Learned estimates of DFT results for possibly hypothetical materials (not first-principles results):

ML-r2SCAN run on a-Si–B–O–N (23.9 at.% Si, 16 at.% B, 36.7 at.% O and 23.4 at.% N) (remark: a learned potential made the glass) finished: static dielectric constant = 4.83
ML-r2SCAN run on a-Ti–Zn–Ta–O (23.2 at.% Ti, 10.1 at.% Zn, 2.9 at.% Ta and 63.8 at.% O) (remark: a learned potential made the glass) finished: static dielectric constant = 26.2
ML-r2SCAN run on amorphous Ge34Ga22Se44 (remark: a learned potential made the glass) finished: static dielectric constant = 17.4
ML-r2SCAN run on amorphous Sb28Ge23Ni49 (remark: a learned potential made the glass) finished: static dielectric constant = 20.1
ML-r2SCAN run on a-Ta–Ti–B–O (13.5 at.% Ta, 12.5 at.% Ti, 6.1 at.% B and 67.9 at.% O) (remark: a learned potential made the glass) finished: static dielectric constant = 18.5
ML-r2SCAN run on a-Ca–Si–O (46.3 at.% Ca, 2.4 at.% Si and 51.2 at.% O) (remark: a learned potential made the glass) finished: static dielectric constant = 13.4
ML-r2SCAN run on a-Si–Al–Zn–O (18.2 at.% Si, 14.5 at.% Al, 4.5 at.% Zn and 62.8 at.% O) (remark: a learned potential made the glass) finished: static dielectric constant = 6.08
ML-r2SCAN run on a-Mg–Al–B–O–N (30 at.% Mg, 11.2 at.% Al, 9.7 at.% B, 24.5 at.% O and 24.5 at.% N) (remark: a learned potential made the glass) finished: static dielectric constant = 9.6
ML-r2SCAN run on amorphous B65Li27Si8 oxide (remark: a learned potential made the glass) finished: static dielectric constant = 4.94
ML-r2SCAN run on a-SnGeSeS (atomic ratio Sn:Ge:Se:S = 10:27:43:20) (remark: a learned potential made the glass) finished: static dielectric constant = 15.0
ML-r2SCAN run on a-Al–Y–Hf–O (24.6 at.% Al, 9.8 at.% Y, 4.7 at.% Hf and 60.9 at.% O) (remark: a learned potential made the glass) finished: static dielectric constant = 12.4
ML-r2SCAN run on a-Ti–Pb–O (21.3 at.% Ti, 18.1 at.% Pb and 60.6 at.% O) (remark: a learned potential made the glass) finished: static dielectric constant = 26.7